As for BaSc2S3.58Se0.42, its ML-estimated energy gap is 2.3 eV.

As for As1.92P0.08O5, its ML-estimated energy gap is 4.1 eV.

As for Tl2SnHgSe4, its ML-estimated energy gap is 0.8 eV.

As for Li2In2GeOs3S12, its ML-estimated energy gap is 1.3 eV.

As for Sm2SbFeO6, its ML-estimated energy gap is 1.7 eV.